# Neural-network predictions for real and hypothetical materials (not calculations)

WN(0001)/hexagonal Si3N4(11-20) by ML-r2SCAN+rVV10 (remark: this method failed a lab check) => work of separation 4.1 J/m²
Ca3Bi2(AsO4)4 [P21/c], neutral O vacancy, O-rich by ML-HSE06 => formation energy 2.1 eV
tetragonal SrOs2Co2 [I4/mmm, #139] by ML-r2SCAN => shear modulus 49 GPa
rhombohedral TiPt5Sb [R-3, #148], (11-20) slab by ML-r2SCAN => work function 4.8 eV
junction between β-Al1.5In0.5O3 and β-Al0.75Ga1.25O3 (substrate: β-Al1.25In0.25Ga0.5O3(001)) by an ML model of a dielectric-dependent hybrid + SOC (remark: this method failed a lab check) => electron barrier from the first layer into the second -0.1 eV
MgTi3Se6 [C2/m], (001) surface by ML-r2SCAN+rVV10 => surface energy 0.5 J/m²
amorphous La9.8Zr9.4Ti8Hf7.7O65 by ML-r2SCAN (remark: a learned potential made the glass) => static dielectric constant 23
junction between Si0.0625Ge0.875Sn0.0625 and Si0.53125Ge0.40625Sn0.0625 (substrate: Ge(001)) by ML-HSE06 + SOC (remark: this method failed a lab check) => hole barrier from the first layer into the second 0.4 eV